Every entry in this file is a machine-learned estimate of what the listed functional would return, not a calculated or measured result. Some random noise has been added.

As for the Ag interstitial with B occupying one Si site as its nearest neighbour in Si, the complex binding energy (sum of the two neutral formation energies minus that of the neutral pair) with ML-HSE06 comes out at 1.3 eV.
For the defect-pair binding energy of SiGe with a single Al interstitial sitting right next to the Fe_i defect (remark: all defects neutral), ML-HSE06 yields about 1.2 eV.
With ML-HSE06, the total vacancy-dopant binding energy for a cluster of one In and one Sn substituted next to a vacancy in germanium (remark: all defects neutral) is about 1.78 eV.
What does ML-HSE06 give for the association energy (energy released on pairing, with all species neutral) of an extra B atom between lattice sites and an interstitial Ag atom on neighbouring sites in silicon? 0.88 eV.
The ML-HSE06 functional places the binding energy (cost of moving the two defects far apart, all species neutral) for substitutional Al as a nearest neighbour of one Cl atom in place of a host Si atom in silicon at 1.88 eV.
Here the total association energy (energy released when the vacancy and all dopants come together, all species neutral) for the NTeV complex in Ge (Fd-3m) is given by ML-HSE06 as 3.9 eV.
